Machine-learning estimates, not calculations

zinc-blende GaAs (space group F-43m), interstitial Cl next to interstitial K; ML-predicted hybrid DFT (HSE06) (remark: shallow levels aren't counted); transition level (0/2+) below Ec: 0.93 eV
rhombohedral lanthanum aluminium oxide, vacancy–zinc complex (v_O–Zn_Al); estimated hybrid DFT (HSE06) (remark: shallow levels aren't counted); donor level (0/1+) below Ec: 1.63 eV
monoclinic hafnium(IV) oxide (space group P2_1/c), hydrogen–tin complex (H_i–Sn_Hf); estimated hybrid DFT (HSE06) (remark: shallow levels aren't counted); transition level (1-/1+) below Ec: 1.79 eV
cubic diamond (carbon), hydrogen–copper complex (H_i–Cu_i); ML-estimated hybrid DFT (HSE06) (remark: shallow levels aren't counted); double donor level (1+/2+) below Ec: 5.15 eV